Estimates for ideal, clean interfaces

## Ir(110)/Ba2TiO4(10-1)
ML-r2SCAN+rVV10 results
remark: this method failed a lab check: work of separation
work of separation: 1.6 J/m²

## TaMoN(001)/SrSn2As2(0001)
ML-r2SCAN+rVV10 results
work of separation: 0.8 J/m²

## Ti(0001) on top of fluorite-structured ThO2(111)
ML-r2SCAN+rVV10 results
remark: this method failed a lab check: a work of adhesion's change between two substrates
work of separation: 1.9 J/m²

## Fm-3m Ir(100) on R3m MoS2(0001)
ML-r2SCAN+rVV10 results
remark: this method failed a lab check: work of separation
work of separation: 1.9 J/m²

## trigonal La2O3(0001)/RbTmO2(10-14)
ML-r2SCAN+rVV10 results
work of separation: 0.9 J/m²

## AlP(110)/SiS2(010)
ML-r2SCAN+rVV10 results
work of separation: 0.2 J/m²

## Pnma TiB(210) on P42/mnm MoO2(100)
ML-r2SCAN+rVV10 results
work of separation: 3.2 J/m²

## MnAl(201)/Sr(0001)
ML-r2SCAN+rVV10 results
work of separation: 1.8 J/m²

## PdS2(001)/Sb2S3(100)
ML-r2SCAN+rVV10 results
work of separation: 0.3 J/m²

## K2PtCl4(001)/BaS3(001)
ML-r2SCAN+rVV10 results
work of separation: 0.2 J/m²

## Ta(110)/ScPt(110)
ML-r2SCAN+rVV10 results
work of separation: 4 J/m²

## Pnma CoB(110) on Cmcm LaRh(010)
ML-r2SCAN+rVV10 results
work of separation: 3.2 J/m²

## SnF3(100)/Ba2CaWO6(110)
ML-r2SCAN+rVV10 results
work of separation: 1.5 J/m²

## Re(0001) on Ti-ended Ti3AlC2(0001) (312 MAX structure)
ML-r2SCAN+rVV10 results
remark: this method has passed no lab check, and failed one on pairs that react
work of separation: 5.2 J/m²

## Ta2N(10-10)/AgYTe2(001)
ML-r2SCAN+rVV10 results
remark: this method failed a lab check: work of separation
work of separation: 1.8 J/m²

## VRh3(100)/Bi2TeO5(100)
ML-r2SCAN+rVV10 results
remark: this method failed a lab check: work of separation
work of separation: 2.2 J/m²